Estimated by a model fitted to DFT

P4/mmm MnPd(001) on F-43m InP(110) by surrogate r2SCAN+rVV10 (remark: this method failed a lab check: work of separation) -> interfacial work of separation 2.39 J/m²
Co(100) (Fm-3m) grown on CaWO4(001) (I41/a) by surrogate r2SCAN+rVV10 (remark: this method failed a lab check: work of separation) -> interfacial work of separation 1.12 J/m²
Pd(110) (Fm-3m) grown on YbPd(111) (Pm-3m) by surrogate r2SCAN+rVV10 -> interfacial work of separation 3.29 J/m²
Lu2Ti2O7(110) (Fd-3m) grown on Rb2PbCl6(110) (Fm-3m) by surrogate r2SCAN+rVV10 -> interfacial work of separation 0.51 J/m²
La(111) bonded to CaZrO3(001) (orthorhombic perovskite type) by surrogate r2SCAN+rVV10 (remark: this method failed a lab check: a work of adhesion's change between two substrates) -> interfacial work of separation 1.39 J/m²
BN(0001) (P63/mmc) grown on CaGeN2(110) (I-42d) by surrogate r2SCAN+rVV10 -> interfacial work of separation 0.59 J/m²
Fm-3m Al(111) on R-3m RbSmO2(0001) by surrogate r2SCAN+rVV10 (remark: this method failed a lab check: work of separation) -> interfacial work of separation 0.28 J/m²
Pd2Si(10-10) (P-62m) grown on ZrGeO4(112) (I41/a) by surrogate r2SCAN+rVV10 (remark: this method failed a lab check: work of separation) -> interfacial work of separation 2.06 J/m²
NbFeSb(110) (F-43m) grown on LaYO3(100) (Pnma) by surrogate r2SCAN+rVV10 -> interfacial work of separation 2.13 J/m²
Tc(0001) (P63/mmc) grown on MoSe2(0001) (P63/mmc) by surrogate r2SCAN+rVV10 (remark: this method failed a lab check: work of separation) -> interfacial work of separation 1.41 J/m²
Fm-3m Cu(100) on P-3m1 TiSe2(0001) by surrogate r2SCAN+rVV10 -> interfacial work of separation 1.36 J/m²
MnPt(001) (P4/mmm) grown on MgSe2(100) (Pa-3) by surrogate r2SCAN+rVV10 (remark: this method failed a lab check: work of separation) -> interfacial work of separation 2.11 J/m²